Crystal  Symmetry  Case  Method  Remark  Charge-state transition level (-1/0) referenced to the VBM [eV]
NbON  C2/m  interstitial Nb  ML-r2SCAN with HSE06 band edges  further charges may be stable  2.86